Ti4Nb3Pd14Pt in P4/mmm, no. 123; ML-r2SCAN; formation energy: -0.55 eV/atom